## amorphous Ti–Si–O–N (25.3 at.% Ti, 11.4 at.% Si, 43 at.% O and 20.3 at.% N)
ML-hybrid DFT (HSE06) results
remark: a learned potential made the glass
estimated electronic band gap taking tail states into account: 2.87 eV

## amorphous Ga19Ge16Se21S44
ML-hybrid DFT (HSE06) results
remark: a learned potential made the glass
estimated energy gap excluding band tails: 2.58 eV

## amorphous SiAsTeSe (atomic ratio Si:As:Te:Se = 17:8:44:31)
ML-hybrid DFT (HSE06) results
remark: a learned potential made the glass
estimated energy gap excluding band tails: 1.80 eV

## amorphous Sc77As23 oxynitride with 20% N
ML-hybrid DFT (HSE06) results
remark: a learned potential made the glass
estimated electronic band gap taking tail states into account: 3.91 eV

## amorphous Ta65Ru35 oxide
ML-DFT (r2SCAN) results
remark: a learned potential made the glass
estimated electronic band gap taking tail states into account: 2.69 eV

## amorphous GeSiTeSe (atomic ratio Ge:Si:Te:Se = 12:18:45:25)
ML-hybrid DFT (HSE06) results
remark: a learned potential made the glass
estimated energy gap excluding band tails: 1.71 eV

## amorphous Si–Al–Ti–O (16.5 at.% Si, 15.1 at.% Al, 4.3 at.% Ti and 64.2 at.% O)
ML-hybrid DFT (HSE06) results
remark: a learned potential made the glass
estimated electronic band gap taking tail states into account: 4.46 eV

## amorphous Si–Sc–O–N (18.7 at.% Si, 18.7 at.% Sc, 57 at.% O and 5.6 at.% N)
ML-DFT (r2SCAN) results
remark: a learned potential made the glass
estimated electronic band gap taking tail states into account: 3.65 eV

## amorphous Si51Sr29Ta20 oxynitride with 40% N
ML-hybrid DFT (HSE06) results
remark: a learned potential made the glass
estimated electronic band gap taking tail states into account: 3.65 eV

## amorphous Ge19Si12Te22Se47
ML-hybrid DFT (HSE06) results
remark: a learned potential made the glass
estimated energy gap excluding band tails: 1.90 eV

## amorphous Si49Sc43Y8 oxide
ML-hybrid DFT (HSE06) results
remark: a learned potential made the glass
estimated electronic band gap taking tail states into account: 5.61 eV

## amorphous GaAsTe (atomic ratio Ga:As:Te = 12:43:45)
ML-r2SCAN+D3 results
remark: a learned potential made the glass
estimated energy gap excluding band tails: 1.08 eV